Surrogate-model predictions

According to ML-predicted r2SCAN+rVV10, Imma BaAg2(011) on Pmmn Ag3Sn(100) has a work of separation of 1.3 J/m².
According to ML-predicted r2SCAN+rVV10, Pm-3m TiRu(110) on Fm-3m Rb2PbCl6(110) (remark: this method failed a lab check: work of separation) has a work of separation of 2.14 J/m².